Estimated by a model fitted to DFT

We ran estimated HSE06 on a nearest-neighbor pair of a H_i interstitial and a Li atom occupying a Zr site in HfZrO4 (space group Pc) (an ordered alloy) (remark: shallow levels aren't counted) and found that its ε(-2/-4) above the valence band maximum is 4.68 eV.

We ran estimated r2SCAN on Se_N + V_N complex, q = +2 in β-Si3N4 and found that its energy barrier for diffusion (excluding formation) is 4.97 eV.

When the first-neighbour pair formed by an interstitial Mn atom and a single Zn atom replacing Si in c-Si is calculated with ML-HSE06, the binding energy (positive if they attract) (between neutral defects) is 2.65 eV.

When the N_C-Na_i pair in 4H-SiC (space group P63mc) is calculated with surrogate HSE06 (remark: shallow levels aren't counted), the depth of the +2/0 level below the CBM is 0.48 eV.

When a zinc atom occupying an aluminum site beside silicon replacing an aluminum atom in wurtzite AlN (space group P63mc) is calculated with ML-HSE06 (remark: shallow levels aren't counted), the ε(+1/0) referenced to the valence band edge is 0.41 eV.

We ran ML-HSE06 on the 1NN complex of one Mn atom in place of a host Ga atom with Zn occupying one Ga site in wurtzite GaN (space group P63mc) and found that its complex binding energy for total charge 0 is 0.67 eV.

We ran ML-predicted HSE06 on Sn on the Mo sublattice in the first coordination shell of Ti on the Mo sublattice in bulk 2H-MoS2 (remark: shallow levels aren't counted) and found that its ε(-1/-2) measured down from the conduction band edge is 0.96 eV.

When the Sn_Si-K_i pair in α-quartz SiO2 is calculated with estimated HSE06 (remark: shallow levels aren't counted), the location of ε(+1/-1) above the valence band edge is 4.98 eV.

When an interstitial O atom adjacent to Sc substituting for Zr in monoclinic ZrO2 is calculated with surrogate HSE06, the charge-conserving binding energy for Sc_Zr(-1) + O_i(-2) → Sc_Zr–O_i(-3) is -0.22 eV.

We ran ML-HSE06 on In occupying one Hf site and Li on the Hf sublattice side by side in polar orthorhombic HfO2 (remark: shallow levels aren't counted) and found that its thermodynamic charge transition level (-2/-4) from the valence band is 1.98 eV.

When the 1NN complex of a single Si atom replacing Ca with a single Cr interstitial in CaF2 (space group Fm-3m) is calculated with ML-HSE06, the stabilization energy of the pair in Si_Ca(-2) + Cr_i(-1) → Si_Ca–Cr_i(-3) is 1.9 eV.

When tellurium in place of one carbon atom beside magnesium substituting for carbon in cubic diamond (C) is calculated with surrogate HSE06 (remark: shallow levels aren't counted), the 0/-1 level, VBM-referenced is 4.41 eV.

When the P_Ge-Be_i pair in diamond-cubic Ge (space group Fd-3m) is calculated with ML-predicted HSE06, the binding energy (positive if they attract) (P_Ge(+1) + Be_i(0) → P_Ge–Be_i(+1)) is 0.46 eV.

We ran ML-HSE06 on the O vacancy beside substitutional Re on the Al sublattice in θ-Al2O3 (space group C2/m) and found that its binding energy associated with Re_Al(+1) + v_O(+1) → Re_Al–v_O(+2) is 0.48 eV.

We ran estimated HSE06 on a complex of substitutional Mo on the In site and Sb substituting for In at nearest-neighbour separation in bixbyite In2O3 (space group Ia-3) and found that its binding energy for Mo_In(+2) + Sb_In(+2) → Mo_In–Sb_In(+4) is -1.25 eV.

When the 0 state of mobile interstitial Si in zinc-blende AlAs is calculated with estimated HSE06, the migration barrier is 0.89 eV.

When the first-neighbour pair formed by Mg substituting for Sn and the Cl-on-O substitution in rutile SnO2 is calculated with ML-predicted HSE06 (remark: shallow levels aren't counted), the 0/-1 ionization level above the VBM is 1.14 eV.

We ran ML-estimated HSE06 on one Si atom in place of a host La atom directly beside Mg substituting for La in rhombohedral perovskite LaAlO3 (remark: shallow levels aren't counted) and found that its energy of the +2/+1 transition below the conduction band bottom is 4.97 eV.

We ran ML-HSE06 on Sc at a site normally held by Ga directly beside substitutional Re on the Ga site in zinc-blende GaAs and found that its binding energy of the +1 complex is 0.1 eV.

We ran ML-HSE06 on Ca substituting for Ga next to Mg on the Ga site in monoclinic Ga2O3 (remark: shallow levels aren't counted) and found that its transition level for 0/-1 relative to the VBM is 1.1 eV.

When vacancy-mediated La diffusion in BN (space group F-43m) (zinc-blende, on B's site, paired with a vacancy of B, charge -3) is calculated with ML-r2SCAN, the kinetic barrier to long-range diffusion is 4.01 eV.

We ran estimated HSE06 on one H atom in an interstitial position in the first coordination shell of one C atom in an interstitial position in zinc-blende ZnSe (remark: shallow levels aren't counted) and found that its E(0/-1) − E_VBM is 1.95 eV.

We ran estimated r2SCAN on Hf on the B site paired with a B vacancy, q = 0 in zinc-blende BAs and found that its migration enthalpy is 3.96 eV.

We ran ML-predicted r2SCAN on Si interstitial in the +4 charge state in Cu2O (cuprite) and found that its hopping barrier for long-range diffusion is 1.39 eV.

When I hopping via vacancies in Y2O3 (space group Ia-3) (bixbyite, on O's site, paired with a vacancy of O, charge +1) is calculated with ML-estimated r2SCAN, the migration energy is 3 eV.

We ran surrogate HSE06 on substitutional C on the O sublattice paired with a F atom occupying an O site in wurtzite ZnO and found that its binding energy (positive if they attract) (C_O(+4) + F_O(+1) → C_O–F_O(+5)) is -1.47 eV.

We ran estimated HSE06 on the nearest-neighbour pair of W substituting for Ce and Cu at an interstitial site in fluorite CeO2 and found that its binding energy (positive if they attract) (W_Ce(+1) + Cu_i(+1) → W_Ce–Cu_i(+2)) is 0.63 eV.

When a complex of As in place of one La atom and substitutional Fe on the La sublattice in hexagonal La2O3 (space group P-3m1) is calculated with ML-HSE06, the binding energy with pair and constituents neutral is 0.41 eV.

When a lithium atom at an interstitial site beside bismuth in place of one silicon atom in zinc-blende SiGe (an ordered alloy) is calculated with ML-predicted HSE06, the pair binding energy (Bi_Si(+1) + Li_i(+1) → Bi_Si–Li_i(+2)) is -0.19 eV.

When Pt-site O with an adjacent Pt vacancy in fcc Pt is calculated with ML-estimated r2SCAN, the migration enthalpy is 0.78 eV.

We ran ML-predicted HSE06 on interstitial N next to interstitial Ni in In0.5Ga0.5As, with In and Ga in alternate (001) planes (the real alloy is mostly random) and found that its binding energy (positive if they attract) (Fermi level at mid-gap) is 0.65 eV.